Neural-network predictions for known or invented materials:

| Compound | Space group | Case | Theory | Remark | Result |
|---|---|---|---|---|---|
| cubic gold (Au) | Fm-3m, cubic | single manganese impurity atom | ML-DFT (r2SCAN) | - | ΔH_sol (elemental solute reference) -0.9 eV |
| Ba2Ca(PO4)2 | C2/m | - | ML-r²SCANh | - | static relative permittivity 10 |
| Nd3SbO7 | Cmcm | - | ML-hybrid DFT (HSE06) | 4f levels left out | predicted bandgap energy 4.6 eV |
| tetragonal BaVIrB2 | I-4m2, tetragonal | - | ML-hybrid DFT (HSE06) | - | predicted bandgap energy 0.0 eV |
| bismuth-II | - | single lanthanum impurity atom | ML-r²SCAN+rVV10 | - | ΔH_sol (elemental solute reference) -1.8 eV |
| cubic SiGa3 | Pm-3m, cubic | single Ga ↔ Si site swap, charge: 0 | ML-DFT (r2SCAN) | - | close anti-site pair energy 0.0 eV |
| ML ZrS3 contacted by Al(110) | - | - | ML-r²SCAN+rVV10 | - | work per unit area to rigidly separate the interface 1.4 J/m² |
| silicon strontium oxynitride glass (Si0.84Sr0.16O0.736N0.736) | - | - | ML-DFT (r2SCAN) | a learned potential made the glass | static relative permittivity 8 |
| monoclinic Ca2FeScO6 | P21/c, monoclinic | - | ML-r²SCAN+U and PBEsol+U | - | static relative permittivity 32 |
| monoclinic SrGeTe2 | Pm, monoclinic | - | ML-DFT (r2SCAN) | - | average lattice thermal conductivity κL at 300 K without isotope scattering (Boltzmann transport equation, r2SCAN) 2.3 W/(m·K) |
| stack of two VOBr2 monolayers | - | - | ML-r²SCAN+rVV10 | this method failed a lab check | W_sep 0.24 J/m² |
| monoclinic Rh2AlPO6 (110) | C2/c, monoclinic | from the bulk band edges | ML-hybrid DFT (HSE06) | - | ionization potential 6.6 eV |
| orthorhombic LaZnGa | Pnma, orthorhombic | single Ga ↔ Zn site swap, charge: 0 | ML-DFT (r2SCAN) | - | close anti-site pair energy 0.1 eV |
| orthorhombic Si3O4 | Pbam, orthorhombic | absolute temperature 300 K | ML-DFT (r2SCAN) | - | lattice thermal conductivity κl in the absence of isotopic disorder 28 W/(m·K) |
| tetragonal Mg3CdGa8O16 | P-4m2, tetragonal | - | ML-r²SCAN0 | without LO-TO splitting | ω_max(Γ) 741 cm⁻¹ |
| tetragonal HfAg2 (114) | I4/mmm, tetragonal | - | ML-DFT (r2SCAN) | - | surface formation energy 1.6 J/m² |
| Dy2Ni3Si5 | C2/c | (40-3) surface | ML-DFT (r2SCAN) | - | electron work function 4.1 eV |
| In0.3125Ga0.6875As/AlAs0.75Sb0.25 on InAs0.5625P0.4375(001) | - | - | ML-HSE06 + spin-orbit coupling | this method failed a lab check | CBO (AlAs0.75Sb0.25 relative to In0.3125Ga0.6875As) 0.7 eV |
| Hf0.64W0.36O2.36 glass | - | - | ML-r²SCAN+rVV10 | a learned potential made the glass | Young's modulus 84 GPa |
| HfOF2 | Pca21 | - | ML-r²SCAN+rVV10 | - | electron band mass 3 m0 |
| interface of Cd0.4375Zn0.5625Se with Zn0.25Cd0.625Mg0.125S grown on In0.1875Ga0.8125P(001) | - | - | ML-HSE06 + spin-orbit coupling | this method failed a lab check | VBO (Zn0.5625Cd0.4375Se relative to Zn0.25Cd0.625Mg0.125S) 0.8 eV |
| rhombohedral Bi6CrO12 | R-3, rhombohedral | v_O (q = 0), μ_O at the O-rich limit | ML-DFT (r2SCAN) | - | defect formation energy 0.6 eV |
| interface of Ga0.125In0.875P with In0.3125Al0.6875As0.8125Sb0.1875 grown on InP(001) | - | - | ML-HSE06 + spin-orbit coupling | this method failed a lab check | CBO (In0.3125Al0.6875As0.8125Sb0.1875 relative to In0.875Ga0.125P) 0.5 eV |
| BP3O6N2 | C2 | (20-1) surface | ML-DFT (r2SCAN) | - | surface formation energy 1.2 J/m² |